Estimates from a network trained on simulations for known or invented materials.

formula	symmetry	method	result
monoclinic Sc$_{2}$GeTe$_{4}$	P2/m	ML-r2SCAN+rVV10	hole mass 0.34 m_e
monoclinic Na$_{3}$Eu(VO$_{4}$)$_{2}$	C2/m	ML-DFT-r2SCAN	hole mass 9.9 m_e
monoclinic C$_{2}$H$_{8}$Co$_{2}$O$_{8}$I$_{2}$	P2$_{1}$/c	ML-r2SCAN+rVV10	hole mass 9.2 m_e
monoclinic Mg$_{4}$SnO$_{5}$	P2$_{1}$/c	ML-r2SCAN+rVV10	hole mass 0.85 m_e
Mg2HgTe3	Cmc21	ML-r2SCAN+rVV10	hole mass 0.95 m_e
hexagonal Li$_{2}$TiSi$_{3}$O$_{9}$	P6$_{3}$/m	ML-DFT-r2SCAN	hole mass 3.9 m_e
monoclinic Cs$_{3}$Sr$_{2}$PaO$_{6}$	C2/m	ML-r2SCAN+U	hole mass 3.15 m_e
monoclinic ordered Ba$_{0.5}$Sr$_{0.5}$Hf$_{0.5}$Zr$_{0.5}$MgO$_{4}$	P2$_{1}$	ML-DFT-r2SCAN	hole mass 2.91 m_e
orthorhombic LaMnGaO$_{5}$	Pbam	ML-r2SCAN+U	hole mass 3.7 m_e
triclinic NH$_{4}$FeI$_{3}$	P1	ML-r2SCAN+U+rVV10	hole mass 2.87 m_e
orthorhombic Rb$_{6}$HgGe$_{2}$I$_{8}$Cl$_{4}$	Pmc2$_{1}$	ML-r2SCAN+rVV10	hole mass 1.20 m_e
triclinic ZrSnTe$_{2}$P$_{8}$W$_{2}$O$_{28}$	P1	ML-r2SCAN+U	hole mass 16.6 m_e
monoclinic MnCrTeO$_{6}$	C2/m	ML-r2SCAN+U	hole mass 3.19 m_e
Cs2UCl6	P-3m1	ML-r2SCAN+U+rVV10	hole mass 18.2 m_e
orthorhombic K$_{4}$H$_{3}$Cl	Cmmm	ML-r2SCAN+rVV10	hole mass 3.8 m_e
cubic Cs$_{2}$BiMnBr$_{6}$	Fm$\bar{3}$m	ML-r2SCAN+rVV10	hole mass 0.62 m_e
monoclinic Yb$_{2}$LuTaO$_{6}$	P2$_{1}$/c	ML-r2SCAN+U	hole mass 21.4 m_e
rhombohedral CaNi(CO$_{3}$)$_{2}$	R$\bar{3}$	ML-r2SCAN+U	hole mass 4.3 m_e
orthorhombic BiGaTiS$_{5}$	Pna2$_{1}$	ML-r2SCAN+rVV10	hole mass 1.12 m_e
Gd7TcI12	R-3	ML-r2SCAN+rVV10	hole mass 2.53 m_e
monoclinic BaGdFe$_{4}$O$_{7}$	P2$_{1}$	ML-r2SCAN+U	hole mass 21.7 m_e
RbYSnCl6	P312	ML-r2SCAN+rVV10	hole mass 11.1 m_e
monoclinic CaMnTiN$_{3}$	P2$_{1}$/m	ML-DFT-r2SCAN	hole mass 1.66 m_e
AlV2BO8	I-4	ML-r2SCAN+rVV10, averaged at 300 K	mean hole mass 4.9 mₑ
monoclinic Rb$_{2}$Fe$_{2}$Cl$_{7}$	C2/m	ML-r2SCAN+U+rVV10	hole mass 15.0 m_e
cubic Cs$_{3}$CoH$_{6}$	Fm$\bar{3}$m	ML-DFT-r2SCAN	hole mass 47 m_e
rhombohedral KRhSe$_{2}$	R$\bar{3}$m	ML-r2SCAN+rVV10	hole mass 1.42 m_e
cubic Zn$_{3}$CaS$_{4}$	P$\bar{4}$3m	ML-r2SCAN+rVV10	hole mass 1.27 m_e
AgScTe2	Cm	ML-DFT-r2SCAN	hole mass 0.313 m_e
orthorhombic Sc$_{3}$RhS$_{6}$	Fdd2	ML-r2SCAN+rVV10	hole mass 1.19 m_e
Na2CeNpCl8	P2/m	ML-r2SCAN+U+rVV10	hole mass 32.3 m_e
rhombohedral Rb$_{4}$Tl$_{3}$NaBr$_{8}$	R$\bar{3}$m	ML-r2SCAN+rVV10	hole mass 3.08 m_e